Crystal; Symmetry; Theory; Remark; Result
rhombohedral CsGdSe₂; R3̄m; ML-r²SCAN+rVV10 and PBEsol; -; static relative permittivity 12.8
LiYO2; Pnma; ML-DFT-r2SCAN; without LO-TO splitting; highest phonon wavenumber at q = 0 (without LO–TO splitting) 682 cm-1